Values estimated by a neural network for materials that may not exist (not simulated directly)

When amorphous Tm0.8Si0.2O1.6 on SiGe is calculated with ML-r2SCAN with hybrid band edges (remark: a learned potential made the glass; this method failed a lab check; 4f levels left out), the electron barrier is 2.4 eV.

We ran ML-r2SCAN with hybrid band edges on GaN covered by amorphous Al2Mg2O5 (remark: a learned potential made the glass; this method failed a lab check) and found that its electron barrier is 1.8 eV.

When GaN covered by amorphous Zr0.8Ta0.2O2.1 is calculated with ML-r2SCAN with hybrid band edges (remark: a learned potential made the glass; this method failed a lab check), the electron barrier is 1.3 eV.

We ran ML-r2SCAN with hybrid band edges on 4H-SiC covered by amorphous Lu0.8Y0.2O1.5 (remark: a learned potential made the glass; this method failed a lab check) and found that its electron barrier is -0.1 eV.

When ML MoTe2 covered by amorphous Tm0.9Zn0.1O1.45 is calculated with ML-r2SCAN with hybrid band edges (remark: a learned potential made the glass; this method failed a lab check; 4f levels left out), the electron barrier is 2.5 eV.

When 4H-SiC covered by amorphous Ca0.1Ti0.9O2 is calculated with ML-r2SCAN with hybrid band edges (remark: a learned potential made the glass; this method failed a lab check), the electron barrier is -0.4 eV.

When amorphous Ho0.5Sr0.5O1.07N0.12 on 4H-SiC is calculated with ML-r2SCAN with hybrid band edges (remark: a learned potential made the glass; this method failed a lab check; 4f levels left out), the electron barrier is -0.3 eV.

When 4H-SiC covered by amorphous Ga0.6Mg0.4O1.3 is calculated with ML-r2SCAN with hybrid band edges (remark: a learned potential made the glass; this method failed a lab check), the electron barrier is -0.7 eV.

When amorphous In0.7Mg0.3O1.35 on GaN is calculated with ML-r2SCAN with hybrid band edges (remark: a learned potential made the glass; this method failed a lab check), the electron barrier is -1.3 eV.

We ran ML-r2SCAN with hybrid band edges on GaN covered by amorphous Sr0.6Ti0.4O1.02N0.25 (remark: a learned potential made the glass; this method failed a lab check) and found that its electron barrier is 1.5 eV.

We ran ML-r2SCAN with hybrid band edges on ML MoS2 covered by amorphous La2O3 (remark: a learned potential made the glass; this method failed a lab check) and found that its electron barrier is 3.7 eV.

When SiGe covered by amorphous ZnO is calculated with ML-r2SCAN with hybrid band edges (remark: a learned potential made the glass; this method failed a lab check), the electron barrier is -0.6 eV.